# Properties predicted by machine learning for possibly hypothetical materials

Compound  Symmetry  System  Method  Remark  Result
SnNbF6  I4/mmm  (110) surface  ML-r2SCAN  -  valence band maximum below the vacuum level 4.90 eV
monoclinic NdGdGe2O7  P2_1/c  -  ML-r2SCAN  -  high-frequency dielectric constant ε∞ (r2SCAN) 3.59
a-B0.34Bi0.33Si0.33O1.66  -  -  ML-r2SCAN with HSE06's shift  a learned potential made the glass; this method failed a lab check  predicted Tauc gap energy ET 4.38 eV
K2SnH6  Fm-3m  (311) surface  ML-r2SCAN  -  valence band maximum below the vacuum level 4.57 eV
monoclinic manganese(II) metavanadate (MnV2O6)  C2/m  (20-1) surface plane  ML-r2SCAN  -  valence band maximum below the vacuum level 6.78 eV
1L h-BN contacted by Sc(10-10)  -  -  ML-r2SCAN+rVV10 with HSE06 band edges  this method failed a lab check  Schottky barrier Φn 1.56 eV
a-Se0.48S0.31Ge0.21  -  -  ML-r2SCAN with HSE06's shift  a learned potential made the glass; this method failed a lab check  predicted Tauc gap energy ET 1.96 eV
cubic CuNi4S8 (copper nickel sulfide)  F-43m  -  ML-r2SCAN  -  incompressibility 84 GPa
BeTe(001)–LaPb3 interface  -  -  ML-r2SCAN  -  interface energy -0.42 J/m2
La2PbTiO6  P21/c  -  ML-r2SCAN+U  without LO-TO splitting  ω_max(Γ) 657 cm^-1
tetragonal Mo10Au3Sn intermetallic  P4/mmm  -  ML-r2SCAN  -  formation energy per atom 0.04 eV/atom
orthorhombic LaFeHf2N4 (lanthanum iron hafnium nitride)  Cmcm  (021) surface plane  ML-r2SCAN  -  work function φ 2.71 eV